Machine-learning estimates, not calculations

[ML-HSE06 hybrid DFT] BN (space group F-43m), O on N's site next to Ta on B's site: pairing energy for O_N[+] + Ta_B[−] ⇌ (O_N–Ta_B)[0] (energy released on pairing) = 2.56 eV
[ML-HSE06 hybrid DFT] tetragonal SrTiO3 (space group I4/mcm), F on O's site next to Hf on Sr's site: pairing energy for F_O[+] + Hf_Sr[+] ⇌ (F_O–Hf_Sr)[2+] (energy released on pairing) = -0.13 eV
[surrogate HSE06 hybrid DFT] zinc-blende ZnSe (space group F-43m), Be on Zn's site next to interstitial F: pairing energy for Fermi energy at the conduction band edge (energy released on pairing) = 0.12 eV
[ML-estimated HSE06 hybrid DFT] monoclinic ZrO₂, Clᵢ-Mn_Zr complex (remark: shallow levels aren't counted): (−/2−) charge transition level above the VBM = 3.03 eV
[estimated HSE06 hybrid DFT] wurtzite AlN (space group P63mc), La on Al's site next to interstitial Ni: pairing energy for La_Al[0] + Niᵢ[+] ⇌ (La_Al–Niᵢ)[+] (energy released on pairing) = 0.38 eV
[surrogate HSE06 hybrid DFT] wurtzite GaN (space group P63mc), Ca on Ga's site next to Cu on Ga's site (remark: shallow levels aren't counted): (−/2−) charge transition level above the VBM = 1.26 eV
[estimated HSE06 hybrid DFT] CuAu-type InGaAs₂, W_In-C_In complex, atomically ordered alloy (remark: shallow levels aren't counted): (2+/+) charge transition level above the VBM = 0.57 eV
[ML-predicted HSE06 hybrid DFT] HfSiO4 (space group I41/amd), Al on Si's site next to As on O's site: pairing energy for Al_Si[−] + As_O[5+] ⇌ (Al_Si–As_O)[4+] (energy released on pairing) = 3.27 eV